All values below are estimates from a machine-learned model of what the named method would give, not calculations or measurements. Some random noise has been added.

ML-r2SCAN predicts the segregation energy (minimum dopant energy over interface sites minus its energy within the semiconductor) for the CoSi2 (fluorite type)/SiGe(001) interface with one Al atom in place of a host Si atom (remark: an idealized interface) to be -0.4 eV.
Q: What is the ML-r2SCAN segregation energy per dopant atom for As at a site normally held by Si at the buried interface of LaGe-covered Si(110) (remark: an idealized interface)? A: -1.7 eV.
ML-r2SCAN | an interstitial Cl atom at the boundary between Si(001) and a film of BaGe (relaxed from COD 2311050) (remark: an idealized interface) | dopant segregation energy (positive if the dopant prefers the semiconductor interior to every interface site) | -6.4 eV
For As on the Si sublattice at the Si(111) face beneath a layer of ReSi (remark: an idealized interface), the segregation energy (minimum dopant energy over interface sites minus its energy within the semiconductor) at the ML-r2SCAN level of theory is -0.5 eV.
Turning to the Ag_i defect at the interface of SiGe(001) with an overlayer of Mg (remark: an idealized interface), the ML-r2SCAN segregation energy (dopant energy at the best interface site minus that inside the semiconductor) amounts to -2.77 eV.
In ML-r2SCAN, the dopant segregation energy (best interface site relative to the semiconductor interior, negative if the interface is preferred) associated with one Nb atom in an interstitial position at the boundary between Ge(110) and a film of NiSi2 (fluorite type) (remark: an idealized interface) is -3.73 eV.
Result for an extra Au atom between lattice sites at the SiGe(001) face beneath a layer of Eu (bcc) (remark: an idealized interface), ML-r2SCAN level, segregation energy per dopant atom: -4.78 eV.
The ML-r2SCAN data give the best-site segregation energy (interface minus semiconductor interior) for an extra Mn atom between lattice sites located at the SiGe(110)/TaSi2 boundary (remark: an idealized interface) as about -2.3 eV.
For the segregation energy (minimum dopant energy over interface sites minus its energy within the semiconductor) for Al on a host lattice site at the junction of Pd and Si(110) (remark: an idealized interface), the ML-r2SCAN value is about -1.8 eV.
Question: For the S_Si substitutional defect at the buried interface of Ru-covered SiGe(110) (remark: an idealized interface), what is the interfacial dopant segregation energy in ML-r2SCAN? Answer: -3.3 eV.
If ML-r2SCAN is used for substitutional C on the Ge site at the interface between NiSi2 and Ge(110) (remark: an idealized interface), the resulting dopant segregation energy (positive if the dopant prefers the semiconductor interior to every interface site) is about -0.29 eV.
Question: For the Zn_i defect at the interface that Si(111) forms with Mg (remark: an idealized interface), what is the interfacial dopant segregation energy in ML-r2SCAN? Answer: -1.8 eV.
Evaluating the interfacial segregation energy (energy at the preferred interface site, taking the semiconductor interior as zero) for Ag on Ge(111) with the C interstitial at the interface (remark: an idealized interface) with ML-r2SCAN gives -0.9 eV.
In this work, the interface segregation energy (lowest-energy interface site minus semiconductor bulk site) for B at an interstitial site at the GdSi2 (ThSi2 type)/Ge(111) interface (remark: an idealized interface) at the ML-r2SCAN level is -3.1 eV.
Question: For a single H interstitial at the Si(001) face beneath a layer of amorphous Sn0.6Zn0.4O1.6 (remark: an idealized interface; a learned potential made the glass), what is the segregation energy (best interface site versus semiconductor bulk, negative values favour pile-up) in ML-r2SCAN? Answer: about -1.9 eV.
In the case of the Mo3Si/Si(111) heterointerface hosting an extra Na atom between lattice sites (remark: an idealized interface), the segregation energy (best interface site versus semiconductor bulk, negative values favour pile-up) from ML-r2SCAN is -0.26 eV.
The ML-r2SCAN number for the segregation energy (final minus initial energy as the dopant leaves the semiconductor interior for the best interface site) of a single Te atom replacing Ge at the interface between Ir and Ge(001) (remark: an idealized interface) is -1.84 eV.
